Values estimated by a neural network for possibly hypothetical materials (not simulated directly)

Within ML-r²SCAN, amorphous SiO2/HfO2 with an oxide layer of 75% Ce and 25% P (remark: a learned potential made the glass; this method failed a lab check; the HfO2 is largely crystalline) is found to have a Vt shift of -0.562 V. KNdTeSe (space group R3m) was studied in ML-r²SCAN+rVV10, where its hole effective mass equals 0.65 m₀. LaPd2B2C (space group I4/mmm) was studied in ML-r²SCAN (remark: without LO-TO splitting), where its highest Γ-point phonon frequency equals 1323 cm-1. Within ML-HSE06 + SOC, the InxAl1−xSb (x = 0.25)–In0.3125Al0.375Ga0.3125As0.6875Sb0.3125 heterointerface, strained to GaSb (001) (remark: this method failed a lab check) is found to have a VBO (In0.25Al0.75Sb − In0.3125Al0.375Ga0.3125As0.6875Sb0.3125) of 0.17 eV. Within ML-r²SCAN with HSE06 band edges, the point defect Cl_Se in kesterite Ag2ZnSiSe4 (growth conditions most conducive to defect formation) (remark: further charges may be stable) is found to have a defect formation energy at mid-gap of 0.90 eV. Within ML-r²SCAN, crystalline TaYN2 on amorphous ZrO2 (remark: a learned potential made the glass) is found to have an unrelaxed Wad of 2.51 J m⁻². Within ML-r²SCAN, the platinum–zinc anti-site defect pair in BaPtZnSn2 (space group P4/nmm) (charge: 0) is found to have a site-exchange energy for two neighboring atoms of 0.55 eV. The point defect Gd_Tl in TlAgMoS4 (space group I-4) (growth conditions most conducive to defect formation) was studied in ML-r²SCAN with HSE06 band edges (remark: further charges may be stable), where its defect formation energy at mid-gap equals 1.64 eV. Within ML-r²SCAN+rVV10, Fm-3m CaO(100) on Fm-3m Au(111), fit 2 (remark: this method failed a lab check) is found to have a work of interfacial separation of 0.83 J m⁻². Ca2Rh3Al5 (space group P4/mnc) was studied in ML-r²SCAN, where its compression modulus equals 103 GPa. The point defect V_Sb in LiSbTe2 (space group Cc) (growth conditions most conducive to defect formation) was studied in ML-r²SCAN with HSE06 band edges (remark: further charges may be stable), where its defect formation energy at mid-gap equals 0.38 eV. Cd2SnSiP4 (space group I-4) was studied in ML-HSE06, where its clamped-ion dielectric permittivity ε(∞) equals 9.3.